Rb6Zr3As10Se3 (Pm) / ML-r2SCAN and r2SCAN+rVV10 / static k value: 10.9
Ba₂Si₃O₈ (P2₁) / ML-r2SCAN and HSE06 / static k value: 8.3
MgO2 (P63mc) / ML-r2SCAN+U and r2SCAN+U+rVV10 / static k value: 6.41
FeCaSrF₇ (P2/c) / ML-r²SCAN / static k value: 9.2
CuLi₂Br₂F₂ (P2₁/c) / ML-r2SCAN and HSE06 / static k value: 9.1
NiGa₂S₂O₂ (P1̄) / ML-r2SCAN and HSE06 / static k value: 10.1
PuTh7O16 (R-3m) / ML-r²SCAN / static k value: 20.3
TiRaO₃ (I4/m) / ML-r²SCAN / static k value: 22.6
LaCu2TcAgI10 (P2/m) / ML-r2SCAN+D4 / static k value: 10.6
WScN₃ (C2/c) / ML-r²SCAN / static k value: 18.3
Zn3Zr2HfN6 (P31m) / ML-r2SCANh / static k value: 34.7
CaSnS2 (Pmn21) / ML-r²SCAN / static k value: 55.0